Approximate values: calculated results with some random noise added.

System: Mo Σ11(332) with C_i at GB site 1; functional: approximate r²SCAN (Ansatz, relaxing); ΔE_seg per defect: -2.18 eV.
Applied to a Σ27(115) rhodium grain boundary with phosphorus occupying interstice 1, approximate LDA (VASP, on a learned potential's structure, mesh ang: 32) gives the ΔE_seg per defect as -1.86 eV.
Within the approximate hybrid DFT (HSE06) approximation, the binding energy (energy cost of separating the pair) for neutral pair from neutral constituents for S on O's site next to Sn on Hf's site in monoclinic HfO2 (P21/c) (remark: a level of S_O–Sn_Hf may be missing) takes the value 1.09 eV.
Here the barrier height for holes going from InSbS3 to ZrS2 for an InSbS3(001)/zirconium disulfide (0001) junction is given by approximate r²SCAN+rVV10 with HSE06 band edges as about 0.66 eV.
Approximate hybrid DFT (HSE06) predicts the energy of the highest saddle point for an impurity jump for vacancy-assisted diffusion of substitutional Zr on Ti sites in rutile TiO2 (P42/mnm, 4- charge state) to be about 2.31 eV.
The approximate HSE06 + spin-orbit coupling prediction for the barrier height for electrons going from In0.25Al0.75As to In0.75Al0.25P of the InxAl1−xAs (x = 0.25)/InxAl1−xP (x = 0.75) heterojunction grown on InP(110) is about -0.2 eV.
Based on approximate hybrid DFT (HSE06), the binding energy (energy cost of separating the pair) for neutral pair from neutral constituents for N replacing Se paired with O replacing Se in 2H-WSe2 is estimated at about 0.4 eV.
What does approximate hybrid DFT (HSE06) give for the trap depth E_c − E_t (-/0) of La replacing Hf paired with Ta replacing Hf in baddeleyite-type HfO2? 1.53 eV.
Note on B on Si's site next to Ti on Si's site in beta-Si3N4 (P63/m): trap level E_t − E_v (2-/-) with approximate hybrid DFT (HSE06) is about 3.9 eV.
Here the binding energy (energy cost of separating the pair) for neutral pair from neutral constituents for Mg replacing Zr paired with the H interstitial in monoclinic ZrO2 (P21/c) is given by approximate hybrid DFT (HSE06) as about 4.26 eV.
The approximate DFT (r2SCAN) data give the binding energy (energy cost of separating the pair) for Y_Hf× + Y_Hf• -> (Y_Hf–Y_Hf)• for Y replacing Hf paired with Y replacing Hf in monoclinic HfZrO4 (Pc, compositionally ordered alloy) (remark: the host may rearrange around Y_Hf–Y_Hf(+1); the host may rearrange around Y_Hf(+1)) as about -0.26 eV.
We report the approximate DFT (r2SCAN) lowest energy found at a separation of 3.22 Å relative to the nearest-neighbor pair (charge state +2) for Cl replacing O paired with Hf replacing Al in corundum (Al2O3) as -0.5 eV.
When Mn migration by the interstitial mechanism in La2O3 (P-3m1, hexagonal, charge +2, unpaired electrons: 5) (remark: The lowest form's or the saddle's largest moves, in the smaller cell and then in HSE06, add up to over 0.8 Å, so HSE06's value is less sure) is treated with approximate DFT (r2SCAN), the ΔE_m for migration in the (0 0 1) plane is 0.7 eV.
